Estimates, from a fitted model

For each compound: ML-estimated highest zone-center phonon frequency [cm⁻¹]; ML-estimated bulk modulus [GPa]; ML-estimated atomic volume Ω [Å³ per atom]; ML-estimated thermal conductivity [W/(m K)]
NaPd$_2$F$_5$: 540, 48, 13.61, 2.77
RuMn2: 280, 170, 13.03, 17.6
NaAsF$_4$: 630, 16, 15.07, 1.10
P-1 KNb$_2$InO$_7$: 940, 71, 15.07, 1.62
Pbca Ir$_{0.3}$Pd$_{0.7}$O$_2$: 730, 180, 11.14, 12.1
Na$_4$BeP$_2$: 710, 27, 23.8, 2.86
Ga$_{6.65}$C$_{0.35}$Cl$_6$: 490, 22, 24.8, 1.06
Sr$_7$H$_{12}$F$_2$: 1100, 43, 15.23, 2.49